Formula  Space group  System  Theory  Remark  Result
potassium plumbite (K2PbO2)  P-1  (110) face, from the bulk band edges  ML-DFT-r2SCAN  -  ionization potential (IP) 3.50 eV
amorphous Ta0.9Zr0.1O1.49N0.64 on ML tungsten disulfide  -  -  ML-r2SCAN with hybrid band edges  a learned potential made the glass; this method failed a lab check  conduction band offset (Ta0.9Zr0.1O1.49N0.64 relative to WS2) 0.31 eV
CsLa2CuS4  Cmcm  -  ML-r2SCAN+rVV10  -  electron effective mass 0.75 m0
Ni5SiB2  I4/mcm  point defect Vac_Si^×, Si-rich conditions  ML-DFT-r2SCAN  -  E_form 2.05 eV
amorphous Ga10Sb31Se59  -  -  ML-r2SCAN+rVV10  a learned potential made the glass  E 21.9 GPa
TcC10N2H10Cl4  C2/m  -  ML-r2SCAN+rVV10  -  electron effective mass 10.3 m0
Zr5Al3C(10-10) deposited on cubic carbon(111)  -  -  ML-r2SCAN+rVV10  this method failed a lab check  ideal work of separation 5.48 J/m^2
Cu16ZnGa6ZrB8S32  P1  -  ML-r2SCANh  -  predicted bandgap energy 1.77 eV
Zr4Te3  I-43d  -  ML-DFT-r2SCAN  -  formation energy -0.83 eV per atom
YRhPdSb  P4/nmm  -  ML-DFT-r2SCAN  -  modulus of rigidity (G) 31.6 GPa
Ni2LaSbO6  P222_1  -  ML-PBEsol+U  -  high-frequency dielectric constant 5.00
HgHfO3  R-3c  -  ML-DFT-r2SCAN  -  high-frequency dielectric constant 5.60